Estimates for ideal, clean interfaces

Within ML-predicted r²SCAN+rVV10, P63/mmc C(0001) on Im-3m Ra(110) is found to have an ideal work of separation of 0.48 J/m².

Within ML-predicted r²SCAN+rVV10, Cd(0001) on Si-terminated A15-structured V₃Si(111) (remark: this method has passed no lab check, and failed one on pairs that react) is found to have an ideal work of separation of 1.79 J/m².

P4/mmm Sr₂Nb₅O₉(001) on top of P6₃mc CdBr₂(0001) [4H polytype] was studied in ML-predicted r²SCAN+rVV10 (remark: this method failed a lab check: work of separation), where its ideal work of separation equals 0.81 J/m².

Within ML-predicted r²SCAN+rVV10, Fm-3m Cu(100) on top of Pnma YF₃(111) (remark: this method failed a lab check: work of separation) is found to have an ideal work of separation of 0.6 J/m².

Within ML-predicted r²SCAN+rVV10, Fm-3m Cs2SnCl6(110) on P63mc CdS(11-20) is found to have an ideal work of separation of 0.17 J/m².

Within ML-predicted r²SCAN+rVV10, Fm-3m YP(100) on top of P6₃/mmc Mo₂GaC(0001) is found to have an ideal work of separation of 2.99 J/m².

Pm-3m LaSn₃(100) on top of Cmc2₁ Ca₃Ti₂O₇(100) was studied in ML-predicted r²SCAN+rVV10 (remark: this method failed a lab check: work of separation), where its ideal work of separation equals 0.87 J/m².

Within ML-predicted r²SCAN+rVV10, I4₁/amd MoB(001) on top of Pm-3n Mo₃Ga(100) is found to have an ideal work of separation of 4.67 J/m².

Within ML-predicted r²SCAN+rVV10, Fm-3m Cu(110) on I41/amd Mo2N(001) is found to have an ideal work of separation of 2.93 J/m².

R3m NiS(11-20) on Pna21 ZnGeN2(010) was studied in ML-predicted r²SCAN+rVV10 (remark: this method failed a lab check: work of separation), where its ideal work of separation equals 1.51 J/m².

P4/nmm LaSF(101) on top of Fm-3m AgBr(110) was studied in ML-predicted r²SCAN+rVV10, where its ideal work of separation equals 0.85 J/m².

P6₃/mmc Na₃As(0001) on top of P-3m1 MgAl₂C₂(0001) was studied in ML-predicted r²SCAN+rVV10, where its ideal work of separation equals 0.56 J/m².